Al2CaSiO6 in C2/c, #15
functional: ML-HSE
estimated VBM–CBM gap: 6.1 eV